Surrogate-model predictions

Crystal; Space group; Case; Functional; Remark; Result
baddeleyite-type HfO2; -; W_Hf substitutional defect and K at an interstitial site side by side; estimated HSE06; shallow levels aren't counted; ε(0/-2) above the valence band maximum 5.18 eV
baddeleyite (ZrO2); -; Se_O substitutional defect next to S at a site normally held by O; estimated HSE06; shallow levels aren't counted; +2/0 thermodynamic level (from VBM) 2.28 eV
alpha-quartz SiO2; -; Zn-on-Si substitution next to one C atom in place of a host Si atom; ML-HSE06; shallow levels aren't counted; ε(-1/-2) referenced to the valence band edge 3.2 eV
quartz-type GeO2; -; C_i-Na_i complex; estimated HSE06; shallow levels aren't counted; transition level above valence band (+3/+2) 2.41 eV
silicon; -; Ag on the Si sublattice immediately neighbouring one O atom in an interstitial position; ML-estimated HSE06; shallow levels aren't counted; transition level above valence band (+1/0) 0.3 eV
wurtzite BeO; -; interstitial Cl beside a S_O substitution; ML-HSE06; shallow levels aren't counted; E(-1/-3) − E_VBM 8.95 eV
4H-SiC; P63mc; nearest-neighbor pair of S in place of one C atom and Pd substituting for C; ML-estimated HSE06; shallow levels aren't counted; transition level above valence band (+2/+1) 1.19 eV
β-Ga2O3; -; F atom at an interstitial site beside Mo replacing a Ga atom; ML-estimated HSE06; shallow levels aren't counted; thermodynamic charge transition level (+1/0) from the valence band 2.43 eV
α-Al2O3; -; nearest-neighbour pair of the Br-on-O substitution and F at a site normally held by O; estimated HSE06; shallow levels aren't counted; transition level above valence band (+2/0) 6.66 eV
wurtzite GaN; -; first-neighbour pair formed by the C-on-Ga substitution and the Hf-on-Ga substitution; surrogate HSE06; shallow levels aren't counted; ε(+1/0) referenced to the valence band edge 3.02 eV
hexagonal La2O3; -; Fe atom occupying a La site paired with a Cu_i interstitial; ML-estimated HSE06; shallow levels aren't counted; ε(0/-1) − E_V 4.41 eV
SiGe, ordered as zinc blende (the real alloy is random); -; single Fe interstitial as a nearest neighbour of P occupying one Ge site; surrogate HSE06; shallow levels aren't counted; thermodynamic +2/+1 level above the valence band 0.13 eV
rhombohedral LaAlO3; -; C substituting for Al as a nearest neighbour of the O interstitial; ML-estimated HSE06; shallow levels aren't counted; +1/-1 level, VBM-referenced 2.62 eV
rutile TiO2; -; nearest-neighbor pair of yttrium in place of one titanium atom and substitutional molybdenum on the titanium sublattice; estimated HSE06; shallow levels aren't counted; transition level above valence band (+2/+1) 0.28 eV
beta-Si3N4; -; substitutional Zr on the Si sublattice beside a B atom occupying a Si site; ML-HSE06; shallow levels aren't counted; energy of the 0/-1 transition above the valence band top 0.91 eV
wurtzite AlN; -; O_N substitutional defect paired with substitutional Sn on the Al site at nearest-neighbour distance; ML-predicted HSE06; shallow levels aren't counted; transition level above valence band (+2/0) 3.08 eV